# ML estimates for real and hypothetical materials (not calculations)

Si2Ni6PdSe12 in F-43m by ML-r2SCAN -> mean field temperature 215 K
KAg2VSe4 in Ama2 by ML-r2SCAN+rVV10 -> hole mass (along c) 1.10 m_e
Nb2MoAl in Ama2 by ML-r2SCAN -> elastic constant (C66) 61.3 GPa
VReSi2Sb2 in I4/mmm by ML-r2SCAN+rVV10 -> wavelength (dip in reflectance) 579 nm
Ni14IrZn in Amm2 by ML-r2SCAN -> spin polarisation at Fermi level -70 %
barium aluminum tantalate in P4/mmm by ML-r2SCAN shifted to the HSE06 gap -> birefringence at 589 nm 0.032
BaMoSiO5 in C2/c by ML-r2SCAN+U -> zero point energy 74.2 meV/atom
Ca2GaGe4 in I4/mmm by ML-r2SCAN -> highest plasma frequency 6.34 eV
La2Ru12Si7 in P-6 by ML-r2SCAN -> size of the spin polarisation at Fermi level 3.8 %
TiAl5Zn4Ir2 in Immm by ML-r2SCAN -> absorption of a small sphere in water (700 to 1350 nm) 4.26 μm²/μm³
ruthenium dioxide (100)/triclinic HZO (110) [baddeleyite (110)] stack by ML-r2SCAN+rVV10 with HSE06 band edges (remark: this method failed a lab check) -> hole barrier 2.25 eV
film of HfIr3 (111) on Cu3Sn (100) by ML-r2SCAN+rVV10 -> shortest distance across 2.55 Å
BiPS4 in Ibca, Sn on Bi's site, in the growth that favours it most by ML-r2SCAN+rVV10 with HSE06 band edges (remark: further charges may be stable) -> formation energy with Fermi level at valence band top (charge +1) -0.54 eV
Sc4GeTe3 in I4/mmm by ML-r2SCAN -> density 5.37 g/cm³
Ti4AlC3 in P63/mmc by ML-r2SCAN -> interband ε2 (0.75 eV) 30.0
Sr4Nb2O9 in P-3c1 by ML-r2SCAN shifted to the HSE06 gap -> refractive index at 589 nm (along c) 1.93